Predictions of a model fitted to DFT for real and hypothetical materials (not calculations)

| Crystal | Space group | Functional | *CH₃ adsorption energy ΔE from RPBE [eV] |
|---|---|---|---|
| cubic Ag₄GaCu₃ (411) surface | Im3̄m, cubic | ML-RPBE | 1.21 |